# Output of a DFT surrogate for known or invented materials (not simulated directly)

With ML-r2SCAN+rVV10, we obtain for VH10Se3ClO2 (space group P21/c) an average electron effective mass of 22.9 m_e.

With ML-r2SCAN, we obtain for ZnCl2 (space group I-42d) an average electron effective mass of 0.42 m_e.

Calculations on trigonal Mg$_{2}$Bi$_{2}$S$_{5}$ (space group P-3m1) with ML-r2SCAN+rVV10 yield an average electron effective mass of 0.42 m_e.

With ML-r2SCAN+rVV10, we obtain for monoclinic Rb$_{2}$PuAt$_{4}$Br$_{2}$ (space group C2/m) an average electron effective mass of 12.7 m_e.

With ML-r2SCAN+rVV10, we obtain for orthorhombic Hf$_{3}$Se$_{2}$S$_{4}$ (space group Pcca) an average electron effective mass of 0.71 m_e.

With ML-r2SCAN, we obtain for triclinic NaCu$_{2}$CaO$_{2}$(SeO$_{4}$)$_{2}$ (space group P1) an average electron effective mass of 4.2 m_e.

With ML-r2SCAN+rVV10, we obtain for monoclinic C$_{4}$H$_{4}$BrKN$_{2}$O$_{3}$ (space group P2$_{1}$/c) an average electron effective mass of 9.7 m_e.

With ML-r2SCAN+U, we obtain for tetragonal Mg$_{2}$MnCl$_{6}$ (space group P4$_{2}$/mnm) an average electron effective mass of 3.6 m_e.

With ML-r2SCAN+rVV10, we obtain for tetragonal ordered Rb$_{0.5}$K$_{0.5}$EuBi (space group P4mm) an average electron effective mass of 0.49 m_e.

With ML-r2SCAN, we obtain for tetragonal Ti$_{3}$Al$_{3}$In$_{2}$N$_{9}$ (space group P-4m2) an average electron effective mass of 0.86 m_e.

Calculations on orthorhombic Mn$_{3}$TlO$_{4}$ (space group Cmmm) with ML-r2SCAN yield an average electron effective mass of 0.41 m_e.

With ML-r2SCAN+U, we obtain for RbMnCrF6 (space group P312) an average electron effective mass of 15.2 m_e.

With ML-r2SCAN+rVV10, we obtain for triclinic C$_{24}$H$_{32}$P$_{2}$NiS$_{10}$ (space group P-1) an average electron effective mass of 5.8 m_e.

With ML-r2SCAN, we obtain for monoclinic MnV$_{2}$O$_{6}$ (space group P2$_{1}$/c) an average electron effective mass of 3.3 m_e.

Calculations on tetragonal ordered Sr$_{0.75}$Ca$_{0.25}$F$_{2}$ (space group I4/mmm) with ML-r2SCAN yield an average electron effective mass of 0.56 m_e.

With ML-r2SCAN+rVV10, we obtain for rhombohedral KPuSO (space group R3m) an average electron effective mass of 8.5 m_e.